Estimates, from a fitted model

Columns: ML-estimated band gap energy [eV]; ML-estimated relative permittivity; ML-estimated nanoindentation hardness [GPa]
Bi1.9Sb0.1Te3 is 0.17 134 0.97
Rb10Zn4Ge4S17 is 3.30 7.4 1.46
CoPO is 0.86 16.0 15.5
CsAl(GeSe3)2 is 2.36 9.6 2.62
Bi2Te2.9Se0.1 is 0.19 126 1.01
Sb0.9Er0.1OI is 2.17 22.0 1.44
BaMg2Co2N4 is 0.96 15.6 6.7
Cs2NbCuS4 is 2.73 7.3 1.45
YBi1.34Sb0.66ClO4 is 2.19 23.5 3.29
indium gallium copper sulfide In1.78Ga0.22CuS3.5 is 1.56 12.1 3.01
Cu2.06Zn1.02Ge0.57Sn0.123Si0.287Se4 is 1.44 11.4 3.05
Co0.05Mn0.95SiN2 is 3.51 11.7 14.7
BaZnH4 is 3.87 9.8 2.32
BaO4S0.15W0.85 is 4.48 10.0 3.06
Sn7P4H2Se2O22 is 3.20 9.7 4.50
Cu0.8Zn0.2TaO3 is 2.32 30.0 9.0